{"formula": "orthorhombic Am3InO6", "sg": "Cmc2_1, No. 36", "case": "(010) slab", "xc": "an ML model of the study of adsorption in HSE06 (starting from r²SCAN's structures)", "ΔE_ads(OH) at the HSE06 level [eV]": 0.3}
{"formula": "trigonal RbCu2S2", "sg": "P-3m1, No. 164", "case": "(0001) slab", "xc": "an ML model of the study of adsorption in HSE06 (starting from r²SCAN's structures)", "adsorption energy E_ads of H at the HSE06 level [eV]": -0.2}